Machine-learning estimates, not calculations

| Crystal | Space group | System | Functional | Remark | Result |
|---|---|---|---|---|---|
| cubic Y2O3 | - | As on O's site next to Cd on Y's site | ML-HSE06 | shallow levels aren't counted | transition level above valence band (0/-1) 2.78 eV |
| monoclinic HfO2 | P21/c | interstitial Li beside substitutional C on the Hf sublattice | ML-HSE06 | - | binding energy (positive if they attract) (C_Hf(+1) + Li_i(+1) → C_Hf–Li_i(+2)) 1.05 eV |
| TaC | - | As on the C site paired with a C vacancy, rock-salt | estimated r2SCAN | - | long-range migration barrier 5.4 eV |
| α-quartz SiO2 | P3221 | nearest-neighbour pair of the Fe_i defect and one Zr atom in place of a host Si atom | estimated HSE06 | shallow levels aren't counted | thermodynamic +2/+1 level above the valence band 1.55 eV |
| wurtzite GaN | P63mc | complex of P at a Ga site and Re replacing a Ga atom | estimated HSE06 | - | binding energy in the neutral charge state 1.2 eV |
| cubic BN | - | complex of the F-on-N substitution and Si substituting for B at nearest-neighbour separation | ML-HSE06 | shallow levels aren't counted | depth of the -1/-3 level below the CBM 0.03 eV |
| zinc-blende GaP | - | Ta on the Ga sublattice adjacent to the Be-on-Ga substitution | ML-HSE06 | - | complex binding energy with E_F at the valence band's top 0.66 eV |
| zinc-blende SiGe | F-43m | Ba substituting for Si directly beside Na at a site normally held by Ge, an ordered alloy | surrogate HSE06 | - | energy gain upon Ba_Si(0) + Na_Ge(-1) → Ba_Si–Na_Ge(-1) 1.78 eV |
| HfZrO4 | Pc | O interstitial adjacent to an empty Zr lattice site, an ordered alloy | surrogate HSE06 | shallow levels aren't counted | ε(-2/-4) referenced to the valence band edge 2.28 eV |
| rutile GeO2 | - | C at a site normally held by O as a nearest neighbour of the Si_Ge substitutional defect | ML-HSE06 | shallow levels aren't counted | +2/0 level, VBM-referenced 1.93 eV |
| Sc2O3 | - | Hf in interstitial configuration carrying total charge 0, bixbyite | ML-estimated HSE06 | - | long-range migration barrier 1.94 eV |
| θ-Al2O3 | - | C replacing an Al atom next to P at an O site | ML-HSE06 | - | binding energy of the neutral pair 4.79 eV |
| ZnTe | - | interstitial Ta, q = +2, zinc-blende | ML-HSE06 | - | migration barrier 1.6 eV |
| monoclinic ZrO2 | P21/c | Ba substituting for Zr as a nearest neighbour of In on the Zr sublattice | ML-predicted HSE06 | shallow levels aren't counted | transition level above valence band (0/-1) 0.83 eV |
| diamond | - | interstitial K atom with Ti occupying one C site as its nearest neighbour | surrogate HSE06 | - | charge-neutral pair binding energy 2.32 eV |
| 4H-SiC | - | nearest-neighbour configuration of the H interstitial and interstitial K | surrogate HSE06 | shallow levels aren't counted | transition level above valence band (+2/0) 1.33 eV |
| A-La2O3 | - | Se_O-O_i complex | ML-HSE06 | - | binding energy for Se_O(0) + O_i(0) → Se_O–O_i(0) 0.87 eV |
| diamond cubic Si | Fd-3m | single Sc atom replacing Si directly beside a single Mn interstitial | surrogate HSE06 | - | pair binding energy at total charge +1 1.44 eV |
| SnO | - | interstitial Ta atom in charge state +3, tetragonal | ML-r2SCAN | - | migration enthalpy 1.19 eV |
| zinc-blende AlAs | F-43m | Re_Al substitutional defect as a nearest neighbour of La on the Al sublattice | ML-estimated HSE06 | - | binding energy (positive if they attract) (La_Al(0) + Re_Al(0) → La_Al–Re_Al(0)) 0.19 eV |
| wurtzite AlN | - | Ga_N-Li_Al complex | surrogate HSE06 | - | binding energy when E_F lies at the conduction band's bottom -1.65 eV |
| MoS2 | P63/mmc | Ca_i with charge +2, bulk 2H | surrogate HSE06 | - | migration barrier 1.28 eV |
| ZnSe | - | Mo(i) in the 0 charge state, zinc-blende | ML-predicted HSE06 | - | rate-limiting migration barrier 1.14 eV |
| zircon, ZrSiO4 | - | first-neighbour pair formed by a single Ni atom replacing Zr and the Fe interstitial | ML-predicted HSE06 | - | charge-neutral pair binding energy 6.11 eV |